# Learned estimates of DFT results for possibly hypothetical materials

ML-r2SCAN with HSE06 band edges predicts that TaPt3/6H-SiC(000-1) (remark: this method failed a lab check) has an electron injection barrier of 0.90 eV. ML-r2SCAN gives the CsFrZrTe3 (010) surface [Pbcm] an ionization potential of 3.24 eV.